Estimated by a model fitted to DFT

compound	space group	case	method	remark	result
zinc monoxide	-	interstitial Cl atom adjacent to an interstitial N atom	estimated DFT-HSE06	-	binding energy of the complex for neutral pair from neutral constituents (energy released on pairing) 2.04 eV
bixbyite diindium trioxide	No. 206	substitutional Sn on the In site adjacent to an interstitial Cr atom	estimated DFT-HSE06	-	binding energy of the complex for Fermi level at the host's own trapped hole's level (energy released on pairing) -1.13 eV
4H-SiC	P63mc	B on Si's site next to Sc on C's site	estimated DFT-HSE06	-	binding energy of the complex for B_Si[-] + Sc_C[-] -> (B_Si-Sc_C)[2-] (energy released on pairing) 0.5 eV
β-Ga2O3	C2/m	P on O's site next to interstitial Li	estimated DFT-HSE06	shallow levels aren't counted	(6+/4+) transition level above the valence band 1.04 eV
aluminium arsenide	-	migration of the Be interstitial, q=+2	ML-predicted DFT-HSE06	-	migration barrier 0.47 eV
monoclinic hafnium(IV) oxide	-	interstitial Fe atom adjacent to an O self-interstitial	ML-DFT-HSE06	-	binding energy of the complex for Fe_i[2+] + O_i[0] -> (Fe_i-O_i)[2+] (energy released on pairing) 0.82 eV
tungstenite (tungsten(IV) sulfide)	No. 194	substitutional In on the W site adjacent to substitutional N on the S site	surrogate DFT-HSE06	-	binding energy of the complex for n-type limit, E_F = E_c (energy released on pairing) -0.89 eV
germanium	-	Si substitutional adjacent to a Ti substitutional	ML-estimated DFT-HSE06	-	binding energy of the complex for Si_Ge[0] + Ti_Ge[0] -> (Si_Ge-Ti_Ge)[0] (energy released on pairing) -0.01 eV
gallium monoarsenide	-	substitutional Br on the As site adjacent to substitutional Mg on the Ga site	surrogate DFT-HSE06	-	binding energy of the complex for neutral pair from neutral constituents (energy released on pairing) 1.82 eV
α-quartz SiO2	P3221	S on O's site next to interstitial Si	surrogate DFT-HSE06	shallow levels aren't counted	(2+/0) transition level above the valence band 4.36 eV
diamond cubic Si	Fd-3m	Nb on Si's site next to interstitial Cr	ML-predicted DFT-HSE06	shallow levels aren't counted	(+/0) donor level below the conduction band 0.01 eV
monoclinic indium gallium zinc oxide	No. 10	substitutional Se on the O site adjacent to an interstitial Mn atom, alloy with ordered site occupancy	estimated DFT-HSE06	-	binding energy of the complex for Se_O[+] + Mn_i[3+] -> (Se_O-Mn_i)[4+] (energy released on pairing) -0.27 eV
rutile TiO2	P42/mnm	Y on Ti's site next to interstitial Co	ML-DFT-HSE06	shallow levels aren't counted	(0/-) acceptor level below the conduction band 0.29 eV
alpha-aluminum(III) oxide	No. 167	substitutional Br on the O site adjacent to substitutional Fe on the Al site	surrogate DFT-HSE06	shallow levels aren't counted	(3+/2+) triple donor level above the valence band 0 eV
baddeleyite (zirconium(IV) oxide)	-	substitutional Ag on the Zr site adjacent to an interstitial H atom	ML-predicted DFT-HSE06	shallow levels aren't counted	(+/0) donor level below the conduction band 4.58 eV
tetragonal strontium titanium trioxide	No. 140	substitutional Hf on the Sr site adjacent to substitutional Ni on the Sr site	estimated DFT-HSE06	shallow levels aren't counted	(4+/3+) transition level below the conduction band 3.13 eV
fluorite calcium difluoride	-	substitutional Al on the Ca site adjacent to substitutional Ge on the Ca site	estimated DFT-HSE06	shallow levels aren't counted	(2-/3-) triple acceptor level above the valence band 8.96 eV
trigonal lanthanum sesquioxide	No. 164	vacancy-mediated Na diffusion on the La sublattice, hexagonal, q=-5	ML-estimated DFT-r2SCAN	-	migration barrier 1.77 eV
gallium monophosphide	-	substitutional Y on the Ga site adjacent to an interstitial Ni atom	estimated DFT-HSE06	shallow levels aren't counted	(2+/+) double donor level above the valence band 0.07 eV
diamond (carbon)	-	Ge substitutional adjacent to the vacancy	ML-predicted DFT-HSE06	-	binding energy of the complex for Ge_C[0] + Va_C[-] -> (Ge_C-Va_C)[-] (energy released on pairing) 6.71 eV
trigonal germanium(IV) oxide	No. 152	migration of the Cr interstitial, α-quartz, q=0	ML-estimated DFT-HSE06	-	migration barrier 0.81 eV
gallium mononitride	-	vacancy-mediated Zr diffusion on the Ga sublattice, q=-2	ML-DFT-HSE06	-	migration barrier 2.5 eV
orthorhombic disilicon dinitride oxide	No. 36	substitutional C on the N site adjacent to substitutional Y on the Si site	ML-DFT-HSE06	-	binding energy of the complex for neutral pair from neutral constituents (energy released on pairing) 0.54 eV
2H-WSe2	P63/mmc	O on Se's site next to Sc on W's site	ML-DFT-HSE06	shallow levels aren't counted	(-/2-) double acceptor level above the valence band 0.72 eV
beta-trisilicon tetranitride	-	substitutional As on the Si site adjacent to substitutional O on the N site	ML-DFT-HSE06	-	binding energy of the complex for As_Si[-] + O_N[-] -> (As_Si-O_N)[2-] (energy released on pairing) 1.67 eV
tetragonal zirconium(IV) silicate	No. 141	migration of the Al interstitial, zircon-type, q=+1	surrogate DFT-HSE06	-	migration barrier 1.19 eV
zinc monoselenide	-	substitutional Al on the Zn site adjacent to substitutional Mg on the Zn site	estimated DFT-HSE06	-	binding energy of the complex for Al_Zn[+] + Mg_Zn[0] -> (Al_Zn-Mg_Zn)[+] (energy released on pairing) 0.07 eV
2H-moly disulfide	-	substitutional Si on the Mo site adjacent to substitutional Ti on the Mo site	surrogate DFT-HSE06	-	binding energy of the complex for p-type limit, E_F = E_v (energy released on pairing) 0.22 eV
zinc-blende SiGe	-	substitutional Cu on the Ge site adjacent to a vacant Ge site, alloy with ordered site occupancy	ML-predicted DFT-HSE06	-	binding energy of the complex for E_F = E_v + E_g/2 (energy released on pairing) 1.19 eV
cubic boron nitride	No. 216	migration of the Ge interstitial, zinc-blende, q=+2	ML-DFT-r2SCAN	-	migration barrier 2.73 eV